Machine-learning estimates, not calculations

ML-estimated HSE predicts that an aluminum–indium defect pair (Al<sub>Ti</sub>–In<sub>Ti</sub>) in rutile (TiO<sub>2</sub>) has a binding energy (Al<sub>Ti</sub>[+] + In<sub>Ti</sub>[-] -> (Al<sub>Ti</sub>–In<sub>Ti</sub>)[0], positive if bound) of 0.54 eV. surrogate HSE gives an aluminum–carbon defect pair (Al<sub>Ge</sub>–C<sub>Ge</sub>) in rutile GeO<sub>2</sub> a binding energy (Al<sub>Ge</sub>[-] + C<sub>Ge</sub>[0] -> (Al<sub>Ge</sub>–C<sub>Ge</sub>)[-], positive if bound) of 0.19 eV. ML-HSE gives a tellurium–titanium defect pair (Te<sub>O</sub>–Ti<sub>Zn</sub>) in wurtzite ZnO a binding energy (Te<sub>O</sub>[0] + Ti<sub>Zn</sub>[2+] -> (Te<sub>O</sub>–Ti<sub>Zn</sub>)[2+], positive if bound) of 0.16 eV. estimated HSE predicts that a selenium–tellurium defect pair (Se<sub>O</sub>–Te<sub>O</sub>) in rutile SnO<sub>2</sub> (P4<sub>2</sub>/mnm, tetragonal) has a binding energy (neutral pair from neutral constituents, positive if bound) of 0.41 eV. ML-estimated HSE predicts that a magnesium–vacancy defect pair (Mg<sub>B</sub>–Vac<sub>B</sub>) in cubic BAs (F-43m, cubic) has a binding energy (Mg<sub>B</sub>[-] + Vac<sub>B</sub>[2-] -> (Mg<sub>B</sub>–Vac<sub>B</sub>)[3-], positive if bound) of -0.09 eV. ML-estimated HSE gives a zirconium–chlorine defect pair (Zr<sub>Sc</sub>–Cl<sub>i</sub>) in cubic Sc<sub>2</sub>O<sub>3</sub> (Ia-3, cubic) a binding energy (Zr<sub>Sc</sub>[+] + Cl<sub>i</sub>[-] -> (Zr<sub>Sc</sub>–Cl<sub>i</sub>)[0], positive if bound) of 0.62 eV. ML-predicted HSE gives a gallium–tin defect pair (Ga<sub>C</sub>–Sn<sub>C</sub>) in 3C-SiC (F-43m, cubic) a binding energy (Ga<sub>C</sub>[+] + Sn<sub>C</sub>[+] -> (Ga<sub>C</sub>–Sn<sub>C</sub>)[2+], positive if bound) of 0.66 eV. estimated HSE predicts that a manganese–molybdenum defect pair (Mn<sub>Ga</sub>–Mo<sub>Ga</sub>) in beta-Ga<sub>2</sub>O<sub>3</sub> (C2/m, monoclinic) has a binding energy (Mn<sub>Ga</sub>[0] + Mo<sub>Ga</sub>[2+] -> (Mn<sub>Ga</sub>–Mo<sub>Ga</sub>)[2+], positive if bound) of 0.16 eV. ML-predicted HSE gives a vacancy–nitrogen defect pair (Vac<sub>O</sub>–N<sub>i</sub>) in monoclinic HfO<sub>2</sub> (P2<sub>1</sub>/c, monoclinic) a binding energy (neutral pair from neutral constituents, positive if bound) of 3.41 eV. estimated HSE gives a magnesium–vacancy defect pair (Mg<sub>Mo</sub>–Vac<sub>S</sub>) in molybdenite (MoS<sub>2</sub>) (P6<sub>3</sub>/mmc, hexagonal) a binding energy (Mg<sub>Mo</sub>[2-] + Vac<sub>S</sub>[-] -> (Mg<sub>Mo</sub>–Vac<sub>S</sub>)[3-], positive if bound) of 0.35 eV. surrogate HSE predicts that a nitrogen–titanium defect pair (N<sub>P</sub>–Ti<sub>Ga</sub>) in cubic GaP has a binding energy (E<sub>F</sub> at the CBM, positive if bound) of 0.49 eV. ML-HSE predicts that a barium–silicon defect pair (Ba<sub>Zn</sub>–Si<sub>Zn</sub>) in sphalerite ZnSe has a binding energy (E<sub>F</sub> at midgap, positive if bound) of 0.29 eV. ML-predicted HSE predicts that a tin–tantalum defect pair (Sn<sub>Al</sub>–Ta<sub>Al</sub>) in wurtzite AlN has a binding energy (Sn<sub>Al</sub>[+] + Ta<sub>Al</sub>[2+] -> (Sn<sub>Al</sub>–Ta<sub>Al</sub>)[3+], positive if bound) of -1.05 eV. ML-estimated HSE gives Be on In's site next to N on As's site in CuAu-I ordered InGaAs2 (P-4m2) (an ordered alloy) a binding energy (Be<sub>In</sub>[-] + N<sub>As</sub>[0] -> (Be<sub>In</sub>–N<sub>As</sub>)[-], positive if bound) of -0.29 eV. ML-estimated HSE gives Mg on Al's site next to Se on O's site in alpha-Al2O3 (R-3c) a binding energy (neutral pair from neutral constituents, positive if bound) of 1.97 eV. ML-estimated HSE gives Na on Zn's site next to interstitial Be in ZnTe (F-43m) a binding energy (neutral pair from neutral constituents, positive if bound) of 1.54 eV. ML-estimated HSE gives Na on Si's site next to Sb on Si's site in diamond cubic Si (Fd-3m) a binding energy (E<sub>F</sub> at the CBM, positive if bound) of 0.88 eV. estimated HSE gives a molybdenum–rhenium defect pair (Mo<sub>In</sub>–Re<sub>In</sub>) in cubic In<sub>2</sub>O<sub>3</sub> a binding energy (Mo<sub>In</sub>[2+] + Re<sub>In</sub>[2+] -> (Mo<sub>In</sub>–Re<sub>In</sub>)[4+], positive if bound) of -1.2 eV. ML-HSE predicts that In on Be's site next to interstitial Co in wurtzite BeO (P63mc) has a binding energy (In<sub>Be</sub>[-] + Co<sub>i</sub>[3-] -> (In<sub>Be</sub>–Co<sub>i</sub>)[4-], positive if bound) of 0.85 eV. ML-HSE gives a cadmium–hafnium defect pair (Cd<sub>In</sub>–Hf<sub>In</sub>) in zinc blende InP (F-43m, cubic) a binding energy (neutral pair from neutral constituents, positive if bound) of 1.67 eV. ML-predicted HSE gives a lanthanum–sulfur defect pair (La<sub>In</sub>–S<sub>O</sub>) in InGaZnO<sub>4</sub> (P2/m, monoclinic) (ordered arrangement of the alloy atoms) a binding energy (La<sub>In</sub>[0] + S<sub>O</sub>[4+] -> (La<sub>In</sub>–S<sub>O</sub>)[4+], positive if bound) of 0.32 eV. estimated HSE predicts that Ga on Zr's site next to Na on Zr's site in monoclinic ZrO2 (P21/c) has a binding energy (Ga<sub>Zr</sub>[0] + Na<sub>Zr</sub>[-] -> (Ga<sub>Zr</sub>–Na<sub>Zr</sub>)[-], positive if bound) of 1.17 eV. surrogate HSE gives N on C's site next to Te on C's site in C (Fd-3m) a binding energy (N<sub>C</sub>[0] + Te<sub>C</sub>[0] -> (N<sub>C</sub>–Te<sub>C</sub>)[0], positive if bound) of 2.58 eV. estimated HSE predicts that a hafnium–sodium defect pair (Hf<sub>Ca</sub>–Na<sub>Ca</sub>) in alpha-CaF<sub>2</sub> has a binding energy (neutral pair from neutral constituents, positive if bound) of 7.31 eV. ML-HSE predicts that a zirconium–lithium defect pair (Zr<sub>Mg</sub>–Li<sub>i</sub>) in rock salt MgO has a binding energy (Zr<sub>Mg</sub>[0] + Li<sub>i</sub>[+] + e⁻ -> (Zr<sub>Mg</sub>–Li<sub>i</sub>)[0], positive if bound) of 0.56 eV. ML-predicted HSE gives a rhenium–vacancy defect pair (Re<sub>Ga</sub>–Vac<sub>As</sub>) in zinc blende GaAs (F-43m, cubic) a binding energy (neutral pair from neutral constituents, positive if bound) of 1.27 eV. ML-predicted HSE gives a calcium–nickel defect pair (Ca<sub>Cu</sub>–Ni<sub>i</sub>) in cuprite Cu<sub>2</sub>O a binding energy (Ca<sub>Cu</sub>[+] + Ni<sub>i</sub>[0] -> (Ca<sub>Cu</sub>–Ni<sub>i</sub>)[+], positive if bound) of 0.29 eV. estimated HSE gives an oxygen–copper defect pair (O<sub>Hf</sub>–Cu<sub>i</sub>) in zircon-type HfSiO<sub>4</sub> a binding energy (O<sub>Hf</sub>[4-] + Cu<sub>i</sub>[-] -> (O<sub>Hf</sub>–Cu<sub>i</sub>)[5-], positive if bound) of 2.85 eV. ML-HSE gives B on Si's site next to W on Si's site in ZrSiO4 (I41/amd) a binding energy (B<sub>Si</sub>[-] + W<sub>Si</sub>[2+] -> (B<sub>Si</sub>–W<sub>Si</sub>)[+], positive if bound) of 0.81 eV. surrogate HSE gives a gallium–potassium defect pair (Ga<sub>Ge</sub>–K<sub>Ge</sub>) in diamond-cubic Ge (Fd-3m, cubic) a binding energy (Ga<sub>Ge</sub>[-] + K<sub>Ge</sub>[-] -> (Ga<sub>Ge</sub>–K<sub>Ge</sub>)[2-], positive if bound) of 0.32 eV. surrogate HSE predicts that As on O's site next to Zr on Al's site in rhombohedral LaAlO3 (R-3c) has a binding energy (As<sub>O</sub>[7+] + Zr<sub>Al</sub>[+] -> (As<sub>O</sub>–Zr<sub>Al</sub>)[8+], positive if bound) of -1.02 eV. estimated HSE gives a hafnium–lanthanum defect pair (Hf<sub>Y</sub>–La<sub>Y</sub>) in bixbyite Y<sub>2</sub>O<sub>3</sub> a binding energy (Hf<sub>Y</sub>[+] + La<sub>Y</sub>[+] -> (Hf<sub>Y</sub>–La<sub>Y</sub>)[2+], positive if bound) of -0.07 eV.